# Approximate values from a learned model for real and hypothetical materials (not calculations)

At the ML-r2SCAN+rVV10 level, Sr25Mg7Se8S24 (space group R3m) shows a static k value of 9.9.
At the ML-r2SCAN+U and HSE06 level, KLiNb2O4 (space group R-3m) shows a static k value of 12.4.
According to ML-r2SCANh, NaLiCrO4 (space group Cmcm) has a static k value of 6.9.
At the ML-r2SCAN and r2SCAN+rVV10 level, NaH (space group Cm) shows a static k value of 6.9.
According to ML-r²SCAN, Be2SnSiSb4 (space group I-4) has a static k value of 14.2.
At the ML-r²SCAN level, RbLiRuO3 (space group C2/c) shows a static k value of 10.8.
According to ML-r2SCAN and r2SCAN+rVV10, LiKTe (space group Pnma) has a static k value of 8.0.
According to ML-r2SCAN and r2SCAN+rVV10, CaPt2S3 (space group Imm2) has a static k value of 15.4.
According to ML-r²SCAN, sodalite-type Na4Ga3Ge3O12Cl has a static k value of 5.11.
At the ML-r²SCAN level, Sr3Ca2Al3O9F (space group C2) shows a static k value of 13.9.
At the ML-r2SCAN and HSE06 level, ZnCuAg6F10 (space group R-3) shows a static k value of 10.1.
At the ML-r2SCAN+U, with HSE06's ε∞ level, ZnLaFeSnO6 (space group P21) shows a static k value of 21.8.
At the ML-r2SCAN+U and HSE06 level, Sr3Co2(SeO3)6 (space group R-3c) shows a static k value of 7.9.
At the ML-r2SCAN and r2SCAN+rVV10 level, Na2VGaSe5 (space group Cmc21) shows a static k value of 24.4.
At the ML-r²SCAN level, Ba6Th6RuSe16O6 (space group C2/c) shows a static k value of 22.2.
According to ML-r2SCANh, Ag5Nb5WO18 (space group P1) has a static k value of 53.9.
At the ML-r2SCAN+rVV10 level, KNaSr2Cl6 (space group R3) shows a static k value of 5.51.
At the ML-HSE06 level, Nd2ZnO4 (space group P4_2/ncm) shows a static k value of 21.3.
At the ML-r²SCAN level, Y(SeO3)F (space group P2_1/m) shows a static k value of 7.4.
According to ML-r2SCAN and r2SCAN+rVV10, CaPO3F·2H2O (space group P-1) has a static k value of 5.71.
According to ML-r2SCAN and r2SCAN+rVV10, Li2MgSiTe4 (space group I-42m) has a static k value of 7.9.
According to ML-r²SCAN, Cs2Sn2O3 (space group I213) has a static k value of 8.7.
According to ML-PBE0, BaBrF5 (space group P-1) has a static k value of 8.1.
At the ML-r²SCAN level, MgCdZn2O4 (space group I-42m) shows a static k value of 8.5.